Estimates, from a fitted model

For each compound: ML-estimated highest zone-centre phonon frequency [cm⁻¹]; ML-estimated volume per atom [Å³]; ML-estimated Young's modulus E [GPa]
FeBr3O9: 890 14.77 44.8
CrN2: 928 7.92 602
In0.61Al0.39As: 362 25.6 83
PbS2: 471 23.6 63
Mo2N3: 820 10.31 382
TmOGe: 512 17.08 131
Fe0.4Ni0.6Se: 263 16.60 83
Ni2FeSbO6: 698 10.30 232
K2NaIn0.96Ce0.04F6: 526 15.74 54
SrIn2Sn2: 154 30.8 41.5
YN6: 2323 13.94 61
Au3As: 185 18.12 60
Li4Ge3: 414 16.77 60
Mn3CdMo: 297 14.90 173
K2Tl2PdAu2Cl14: 375 27.1 17.0
F: 1108 15.15 8.9
BeCrO4: 1069 12.90 61
GdAl3(LaO3)4: 761 12.29 225
BaNa6O4: 393 15.72 73
MgCr1.21Rh0.79O4 (Fd-3m): 664 10.55 181
HoNO4 (I41/amd): 1345 11.91 93
Cl3La3O6Te0.4W0.6 (P63/m, no. 176): 766 16.70 99
SrCu3Bi: 198 20.3 71
ScNb3S6: 426 18.56 143
HfC6: 1577 9.21 305
CaGaPO: 611 17.98 115
P2Cu3S8: 592 20.2 48.3
NiAs2Se6: 284 22.8 43.9
TmNO4 (C2/c, no. 15): 1354 11.52 92
K2AgBr3: 132 31.5 22.9
KCClS: 1173 24.7 14.9
Ta0.95Zr0.05Si2: 416 14.52 357